| crystal | space group | theory | result |
|---|---|---|---|
| Al-terminated Ti2AlC(0001) with a CuZn(110) overlayer | - | ML-r2SCAN+rVV10 | equilibrium interface separation d_eq 2.08 angstrom |
| TiZrSeS4 | No. 198 | ML-r2SCAN | phonon contribution to the Helmholtz free energy (T = 600 K) -121 meV per atom |